The following values are all machine-learning estimates of the named functional's results, rather than calculations or measurements. Some random noise has been added.

Turning to the Zr5Te4/Si(001) interface with the Sb_Si substitutional defect (remark: an idealized interface), the estimated r2SCAN dopant segregation energy (positive if the dopant prefers the semiconductor interior to every interface site) amounts to -1.01 eV.
The estimated r2SCAN prediction for the segregation energy of TiSi on SiGe(110) with B substituting for Si at the interface (remark: an idealized interface) is about -1.44 eV.
We report the estimated r2SCAN segregation energy (negative when the best interface site is more stable than a site inside the semiconductor) for Cr on Si(001) with the C interstitial at the interface (remark: an idealized interface) as about -2.27 eV.
Method: estimated r2SCAN; property: segregation energy (negative when the best interface site is more stable than a site inside the semiconductor); structure: a single Ta interstitial at the interface of YGe on Si(110) (remark: an idealized interface); value: about -2.8 eV.
Estimated r2SCAN predicts the interface segregation energy (lowest-energy interface site minus semiconductor bulk site) for Cu at an interstitial site where Gd5Si3 meets Si(111) (remark: an idealized interface) to be about -1.1 eV.
Turning to an extra B atom between lattice sites at an interface site in the Lu/SiGe(001) stack (remark: an idealized interface), the estimated r2SCAN segregation energy amounts to -2.9 eV.
With estimated r2SCAN, the segregation energy (final minus initial energy as the dopant leaves the semiconductor interior for the best interface site) for Ge at a site normally held by Si at an interface site in the amorphous Ga0.9Al0.1O1.5/Si(001) stack (remark: an idealized interface; a learned potential made the glass) is -0.1 eV.
The estimated r2SCAN interfacial dopant segregation energy for one Co atom in an interstitial position at an interface site in the Mo/Si(111) stack (remark: an idealized interface) is -2.08 eV.
Density functional theory with estimated r2SCAN puts the interface segregation energy (lowest-energy interface site minus semiconductor bulk site) for interstitial Ag at the interface that Si(111) forms with Nb3In (relaxed from COD 1538629) (remark: an idealized interface) at -2.38 eV.
Estimated segregation energy (negative when the best interface site is more stable than a site inside the semiconductor) for the C_Si substitutional defect at the boundary between Si(111) and a film of ZrGe (remark: an idealized interface) (estimated r2SCAN): about -1.64 eV.
For Se on the Si sublattice placed at the ZrGe-on-SiGe(110) interface (remark: an idealized interface), the estimated r2SCAN segregation energy (final minus initial energy as the dopant leaves the semiconductor interior for the best interface site) is -2.2 eV.
For the solute segregation energy (energy with the dopant at its preferred interface site less that with it in the semiconductor) of an interstitial Pd atom at the boundary between Si(110) and a film of YPt2 (remark: an idealized interface), estimated r2SCAN yields -1.1 eV.
